Estimates, from a fitted model

Columns: ML-estimated static dielectric constant; ML-estimated Debye temperature θ_D [K]; ML-estimated bulk modulus [GPa]; ML-estimated room-temperature thermal conductivity [W/(m K)]; ML-estimated shear modulus [gigapascals]
TiNbGdO6, 31.4, 473, 152, 2.37, 67
SnGa<sub>2</sub>Cl<sub>6</sub>O, 8.4, 166, 15.1, 0.75, 7.7
Rb2BaV4O12, 10.1, 289, 37.9, 1.37, 19
ErCr<sub>0.25</sub>Sc<sub>0.75</sub>O<sub>3</sub>, 19.1, 505, 181, 2.15, 90
Pr<sub>0.76</sub>Gd<sub>0.24</sub>GaO<sub>3</sub>, 21.3, 478, 173, 3.29, 78
Fe<sub>0.837</sub>In<sub>0.093</sub>O, 18.3, 450, 162, 3.42, 51
CuEu<sub>3</sub>H<sub>8</sub>, 11.3, 329, 43.1, 3.77, 30
CoTa<sub>2</sub>Sr<sub>3</sub>O<sub>9</sub>, 26.4, 424, 157, 2.30, 76
MgK<sub>2</sub>I<sub>4</sub>, 6.4, 134, 13.7, 0.64, 6.8
monoclinic CrWCu<sub>2</sub>O<sub>7</sub> (P2<sub>1</sub>/c, no. 14), 16.6, 414, 122, 2.89, 59
Fe<sub>3</sub>Ba<sub>2</sub>I<sub>4</sub>O<sub>15</sub>, 11.8, 265, 56, 1.80, 25
BaSi<sub>3</sub>H<sub>4</sub>BrCl<sub>3</sub>O<sub>3</sub>, 5.4, 208, 16.0, 1.19, 9
Sr<sub>4</sub>Tl<sub>3</sub>DyO<sub>10</sub>, 18.7, 308, 107, 1.23, 43
SnLiBO<sub>4</sub>, 8.7, 515, 100, 7.3, 54
Au<sub>4</sub>Tl<sub>2</sub>SeN<sub>2</sub>O<sub>5</sub>, 11.1, 132, 38.5, 0.75, 10
PrKBr<sub>4</sub>, 8.0, 146, 17.4, 0.66, 8
Na2GdYWO7, 16.1, 384, 104, 1.92, 48
Fe<sub>1.79</sub>Ti<sub>0.21</sub>O<sub>3</sub>, 23.9, 574, 201, 6.4, 73
Hf0.56Y0.44O1.943, 27.3, 505, 175, 2.27, 100
ZnSr<sub>2</sub>Si<sub>2</sub>S<sub>7</sub>, 8.8, 314, 49.7, 1.21, 23
GaLiC, 15.6, 680, 109, 21.1, 110
La<sub>2</sub>B<sub>2</sub>GeO<sub>8</sub>, 12.4, 508, 145, 2.84, 64
Pb<sub>2</sub>Fe<sub>2</sub>CrO<sub>9</sub>, 19.0, 282, 69, 1.93, 28
NbErSr<sub>2</sub>O<sub>6</sub>, 28.1, 445, 144, 2.41, 76
Ga<sub>2</sub>BaO<sub>3</sub>Te, 11.1, 274, 61, 1.84, 30
SiSb<sub>12</sub>O<sub>20</sub>, 23.0, 273, 44.9, 1.43, 24
Mn<sub>0.85</sub>Ni<sub>0.15</sub>O, 17.6, 503, 148, 5.5, 59
Na5Ga2P3O13, 7.3, 467, 59, 2.04, 33
Tc<sub>2</sub>Er<sub>2</sub>O<sub>7</sub>, 19.7, 467, 186, 3.18, 90
HReSiO<sub>5</sub>, 9.8, 417, 78, 5.0, 49
Cr<sub>0.34</sub>V<sub>1.66</sub>O<sub>3</sub>, 17.4, 595, 197, 4.67, 80
NbTiEuO<sub>6</sub>, 33.8, 470, 160, 2.88, 74